These calculated values have been blurred a little, so none is exact.

Approximate r²SCAN+rVV10 with HSE06 band edges predicts the conduction offset (film less substrate) for hexagonal molybdenum diselenide (0001) deposited on rhombohedral bismuth telluride (0001) to be 1.2 eV.
If you need the upper bound on the migration barrier (in all three dimensions) for interstitial arsenic (As_i) diffusion in hexagonal La2O3 (q=+3) (remark: The lowest form's or the saddle's largest moves, in the smaller cell and then in HSE06, add up to over 0.8 Å, so HSE06's value is less sure), approximate r²SCAN gives about 2.37 eV.
Checked the approximate HSE06+SOC hole barrier from the first layer into the second for In0.25Al0.75As/In0.5625Al0.125Ga0.3125As0.5P0.5 on AlP0.5625Sb0.4375(001) and got -0.1 eV.
Applied to orthorhombic strontium zinc oxide (001) deposited on cubic potassium hexachloropalladate(IV) (111), approximate r²SCAN+rVV10 with HSE06 band edges gives the valence offset (film less substrate) as 1.11 eV.
According to approximate r²SCAN, the lowest energy found relative to the nearest pair (charge -2, 4.78 Å apart) for the C_As–C_As center in zinc-blende BAs equals -0.4 eV.
The approximate PBE0 transition level above valence band (+8/+4) for the Si_Hf–S_O center in monoclinic HfO2 (P2_1/c, monoclinic) (remark: the host may rearrange around S_O–Si_Hf(+8); S_O–Si_Hf(+8) may not be converged; S_O–Si_Hf(+4) has rearranged away from the named sites; a level of S_O–Si_Hf may be missing) is about 0.8 eV.
In this work, the top of the highest hop in which the guest moves for vacancy-assisted diffusion of substitutional platinum on tantalum sites in WC-type TaN at the approximate r²SCAN level is 2.9 eV.
